formula & space group & functional & result \\
\hline
Cu$_7$Fe & Immm, No. 71 & ML-r2SCAN & atomic volume 11.6 Å³/atom \\
Ca2ScAlSi2As6 & P21 & ML-r2SCAN & electron DOS effective mass 0.93 m₀ \\